Surrogate-model predictions

Within ML-estimated r2SCAN+rVV10, TaSi₂(0001) on a Ga₂Te₅(100) substrate (remark: this method failed a lab check: work of separation) is found to have a work per unit area to separate the interface into two free surfaces of 1.4 J/m2. Within ML-estimated r2SCAN+rVV10, Os(0001) on a SmRh(100) substrate is found to have a work per unit area to separate the interface into two free surfaces of 4.45 J/m2. Cu₁₅Si₄(100) on a ThOTe(001) substrate was studied in ML-estimated r2SCAN+rVV10 (remark: this method failed a lab check: work of separation), where its work per unit area to separate the interface into two free surfaces equals 0.8 J/m2. Within ML-estimated r2SCAN+rVV10, LaZn(110) on a VRh₃(100) substrate is found to have a work per unit area to separate the interface into two free surfaces of 3.8 J/m2. Cu₂GeTe₃(010) on a MgMoO₄(110) substrate was studied in ML-estimated r2SCAN+rVV10 (remark: this method failed a lab check: work of separation), where its work per unit area to separate the interface into two free surfaces equals 0.25 J/m2. AuSn(0001) on a Cu₃Sn(021) substrate was studied in ML-estimated r2SCAN+rVV10, where its work per unit area to separate the interface into two free surfaces equals 2.03 J/m2. Fm-3m TiN(100) on I4/mcm Hf2Ge(211) was studied in ML-estimated r2SCAN+rVV10, where its work per unit area to separate the interface into two free surfaces equals 2.25 J/m2. Within ML-estimated r2SCAN+rVV10, NiSb₂(010) on a Bi₂SiO₅(110) substrate (remark: this method failed a lab check: work of separation) is found to have a work per unit area to separate the interface into two free surfaces of 0.84 J/m2. ZrSiO₄(110) on a cubic CdSe(100) substrate was studied in ML-estimated r2SCAN+rVV10, where its work per unit area to separate the interface into two free surfaces equals 0.41 J/m2. Pnma BaCu2S2(001) on P-4m2 InGaSb2(100) [zincblende (110)] was studied in ML-estimated r2SCAN+rVV10, where its work per unit area to separate the interface into two free surfaces equals 0.79 J/m2. Ce(111) on TiO2(101) (rutile structure) was studied in ML-estimated r2SCAN+rVV10 (remark: this method failed a lab check: a work of adhesion's change between two substrates), where its reversible work per unit area to separate the interface into two free surfaces equals 2.79 J/m2. Within ML-estimated r2SCAN+rVV10, MgCu₂(110) on a cubic GeTe(100) substrate (remark: this method failed a lab check: work of separation) is found to have a work per unit area to separate the interface into two free surfaces of 1.72 J/m2. Within ML-estimated r2SCAN+rVV10, Pm-3m SrHg(100) on Fm-3m TbAs(100) is found to have a work per unit area to separate the interface into two free surfaces of 1.54 J/m2. Ni(100) on a TaVO₅(100) substrate was studied in ML-estimated r2SCAN+rVV10 (remark: this method failed a lab check: work of separation), where its work per unit area to separate the interface into two free surfaces equals 0.76 J/m2. LiGa(111) on a cubic ZrO₂(111) substrate was studied in ML-estimated r2SCAN+rVV10 (remark: this method failed a lab check: work of separation), where its work per unit area to separate the interface into two free surfaces equals 0.78 J/m2. Within ML-estimated r2SCAN+rVV10, VTc(110) on a trigonal GeO₂(101̄0) substrate (remark: this method failed a lab check: work of separation) is found to have a work per unit area to separate the interface into two free surfaces of 3.3 J/m2. Within ML-estimated r2SCAN+rVV10, Rh(110) on a TiAl(001) substrate is found to have a work per unit area to separate the interface into two free surfaces of 5.99 J/m2. Na₂S(110) on a SiGe(110) substrate was studied in ML-estimated r2SCAN+rVV10, where its work per unit area to separate the interface into two free surfaces equals 0.93 J/m2. Pnma PdGe(111) on Fd-3m Si(111) was studied in ML-estimated r2SCAN+rVV10 (remark: this method failed a lab check: work of separation), where its work per unit area to separate the interface into two free surfaces equals 2.52 J/m2. Within ML-estimated r2SCAN+rVV10, SmRh(111) on a hexagonal ZnS(0001)A [4H polytype] substrate (remark: this method failed a lab check: work of separation) is found to have a work per unit area to separate the interface into two free surfaces of 2.17 J/m2. Zr₂Ni(211) on a TaN(101̄0) [P6̄m2] substrate was studied in ML-estimated r2SCAN+rVV10, where its work per unit area to separate the interface into two free surfaces equals 3.84 J/m2. Within ML-estimated r2SCAN+rVV10, Co₂MnSi(110) on a ZnO(112̄0) substrate (remark: this method failed a lab check: work of separation) is found to have a work per unit area to separate the interface into two free surfaces of 1.58 J/m2. Cu₃Ge(100) on a Ti(101̄0) substrate was studied in ML-estimated r2SCAN+rVV10, where its work per unit area to separate the interface into two free surfaces equals 3.61 J/m2. BaNb₄O₆(001) on a TaIr₃(110) substrate was studied in ML-estimated r2SCAN+rVV10, where its work per unit area to separate the interface into two free surfaces equals 2.03 J/m2.